Calculated results with some random noise added

Formula; System; Functional; Remark; Charge-conserving binding energy for S_O(0) + S_O(+2) → S_O–S_O(+2) [eV]
baddeleyite-type HfO2; nearest-neighbor pair of S replacing an O atom and a S_O substitution; approximate HSE06; a level of S_O–S_O may be missing; 1.65